Machine-learning estimates, not calculations

Pm-3m TiRu(100) on P63/mmc BaAgP(0001) | ML-predicted r2SCAN+rVV10 (remark: this method failed a lab check: work of separation) | work of separation: 1.07 J/m^2
Rh(100) on BiOI(001) | ML-predicted r2SCAN+rVV10 (remark: this method failed a lab check: work of separation) | work of separation: 0.96 J/m^2
PtSb(10-10) on NbIr(110) | ML-predicted r2SCAN+rVV10 | work of separation: 3.22 J/m^2
P6/mmm HfB2(0001) on Pn-3m Cu2O(111) | ML-predicted r2SCAN+rVV10 (remark: this method failed a lab check: work of separation) | work of separation: 4.5 J/m^2
Cmme Pb2OClF(010) on Fm-3m MgO(100) | ML-predicted r2SCAN+rVV10 | work of separation: 0.27 J/m^2
YGa2(0001) on PtTe2(0001) | ML-predicted r2SCAN+rVV10 | work of separation: 2.53 J/m^2
Na(110)/SiC(11−20) (4H structure) | ML-predicted r2SCAN+rVV10 (remark: this method failed its lab check) | work of separation: 1.23 J/m^2
NdZn(110) on AgGaTe2(110) | ML-predicted r2SCAN+rVV10 (remark: this method failed a lab check: work of separation) | work of separation: 1.57 J/m^2
V3Si(110) on Al(100) | ML-predicted r2SCAN+rVV10 | work of separation: 4.1 J/m^2
CuS2(100) on SnO(001) | ML-predicted r2SCAN+rVV10 (remark: this method failed a lab check: work of separation) | work of separation: 0.42 J/m^2
Ti2AlN(0001) on LaRu2(111) | ML-predicted r2SCAN+rVV10 | work of separation: 3.03 J/m^2
MgSc2S4(110) on Gd3NbO7(100) | ML-predicted r2SCAN+rVV10 | work of separation: 1.76 J/m^2